Estimated by a model fitted to DFT

Zn(0001) on MgB2(10−11) (aluminium diboride structure) by ML-r2SCAN+rVV10 (remark: this method has passed no lab check, and failed one on pairs that react) → interfacial work of separation 1.66 J m-2
TaON(100) [P2₁/c]/GeAsSe(001) [Pnna] stack by ML-r2SCAN+rVV10 → interfacial work of separation 0.33 J m-2